Machine-learning estimates, not calculations

- Cmcm ZrSi2(021) on I-42d CuBSe2(101): ML-r2SCAN+rVV10 (remark: this method failed a lab check: work of separation) interface separation energy 1.35 J m⁻²
- NaH(100) on PbTe(100): ML-r2SCAN+rVV10 interface separation energy 0.36 J m⁻²
- NbIr₃(100) on CsBr(110): ML-r2SCAN+rVV10 (remark: this method failed a lab check: work of separation) interface separation energy 0.71 J m⁻²
- NiSi₂(111) on OsSb₂(110): ML-r2SCAN+rVV10 (remark: this method failed a lab check: work of separation) interface separation energy 1.17 J m⁻²
- TaIr₃(110) on ZrB₁₂(110): ML-r2SCAN+rVV10 interface separation energy 5.29 J m⁻²
- I-42m V3S(101) on Pm-3m VRh3(111): ML-r2SCAN+rVV10 interface separation energy 4.11 J m⁻²
- I41md TaAs(103) on Fm-3m PrH2(111): ML-r2SCAN+rVV10 interface separation energy 1.77 J m⁻²
- CoPt(101) on tetragonal YSi₂(101): ML-r2SCAN+rVV10 interface separation energy 3.42 J m⁻²
- Pmn21 Cu2ZnSiS4(010) on Pnma CuSbS2(001): ML-r2SCAN+rVV10 interface separation energy 0.82 J m⁻²
- SrPd₅(101̄0) on Ba₄As₂O(110): ML-r2SCAN+rVV10 (remark: this method failed a lab check: work of separation) interface separation energy 1.77 J m⁻²
- V₃Ge(111) on CoSi₂(111): ML-r2SCAN+rVV10 interface separation energy 4.92 J m⁻²
- TiSi₂(111) [Fddd] on CuAl₂(101): ML-r2SCAN+rVV10 interface separation energy 2.66 J m⁻²